Q: What does ML-r2SCAN+rVV10 give for FrNaPo [P4/nmm] (at 300 K)?
A: The isotopically pure lattice thermal conductivity is 0.95 W m-1 K-1.

Q: What does ML-DFT-r2SCAN give for MgPtTeO6 [P-31c] (temperature: 300 K)?
A: The isotopically pure lattice thermal conductivity is 16.3 W m-1 K-1.

Task: estimate the ML-DFT-r2SCAN result for Ba7Al4CdB12O32 [Imm2] (at 300 K).
Answer: isotopically pure lattice thermal conductivity 1.99 W m-1 K-1

Task: estimate the ML-r2SCAN+rVV10 result for Na2HgSiTe4 [I-42m] (temperature: 300 K).
Answer: isotopically pure lattice thermal conductivity 0.41 W m-1 K-1